| compound | space group | method | elastic shear modulus [GPa] |
|---|---|---|---|
| orthorhombic Mn10Si2Zr | Cmcm, #63 | ML-DFT-r2SCAN | 80 |
| monoclinic Ag2BaGeSb | P21/m, #11 | ML-DFT-r2SCAN | 24.9 |